Throughout this document, values are a machine-learned model's estimates of what the named functional would produce, not calculations or measurements. Some random noise has been added.

ML-HSE06 puts the overall binding energy for the Mg2InV cluster in Ge (remark: all defects neutral) at 3.13 eV.
Entry for a complex of a substitutional Mg atom and an interstitial Nb atom at nearest-neighbour separation in Ge (remark: all defects neutral): ML-HSE06 binding energy = 2.2 eV.
With ML-HSE06, the binding energy of the added interstitial for Cl at an interstitial site held at the vacancy-centred GaV cluster in Si (remark: all defects neutral) is 4.4 eV.
For C at an interstitial site paired with Mg at a site normally held by Ge at nearest-neighbour distance in SiGe (remark: all defects neutral), the ML-HSE06 defect-pair binding energy is 2.49 eV.
Checked the ML-HSE06 binding energy (separated minus paired, all defects neutral) for a single O atom replacing Si directly beside an extra Na atom between lattice sites in Si (Fd-3m) and got 1.8 eV.
Note on an extra O atom between lattice sites bound to a monovacancy with four B substituted in its first shell in Si: trap binding energy (last interstitial only, all species neutral, positive if trapped) with ML-HSE06 is about 2.1 eV.
If ML-HSE06 is used for Sb at a site normally held by Si and the S-on-Si substitution side by side in SiGe, ordered as zinc blende (the real alloy is random), the resulting neutral complex binding energy is 0.7 eV.
With the ML-HSE06 functional, the complex binding energy (sum of the two neutral formation energies minus that of the neutral pair) for the nearest-neighbour pair of H at an interstitial site and the Fe_i defect in SiGe (F-43m) works out to 1.9 eV.
In this work, the interstitial binding energy (relative to the existing neutral cluster and a distant neutral interstitial, positive if bound) for the H_i defect held at a cluster of three Se substituted next to a vacancy in germanium at the ML-HSE06 level is 2.0 eV.
As for the first-neighbour pair formed by a single P atom replacing Ge and one Ru atom in an interstitial position in SiGe, ordered as zinc blende (the real alloy is random), the pair binding energy (neutral charge states, negative if unbound) with ML-HSE06 comes out at 0.9 eV.
For reference, the ML-HSE06 complex binding energy (sum of the two neutral formation energies minus that of the neutral pair) for germanium containing the Pd interstitial and the Mo-on-Ge substitution as nearest neighbours is about 1.38 eV.
Modelling the Hf_Ge substitutional defect as a nearest neighbour of B on the Ge sublattice in germanium with ML-HSE06, one finds that the binding energy (energy released when two neutral defects form a neutral pair) is 0.63 eV.
Method: ML-HSE06; property: interstitial trapping energy; structure: a single Fe interstitial held at the MgV complex in Si (Fd-3m) (remark: all defects neutral); value: 2.6 eV.
For the pair binding energy (energy of the isolated neutral defects minus that of the neutral pair) of an extra Au atom between lattice sites adjacent to the Au interstitial in germanium, ML-HSE06 yields 1.0 eV.
The binding energy (separated minus paired, all defects neutral) for one Li atom in place of a host Ge atom in the first coordination shell of interstitial Al in Ge (Fd-3m), according to ML-HSE06, is 3.93 eV.
The ML-HSE06 prediction for the defect-pair binding energy (all species neutral, positive for attraction) of an interstitial N atom with a substitutional S atom as its nearest neighbour in Si is 1.3 eV.
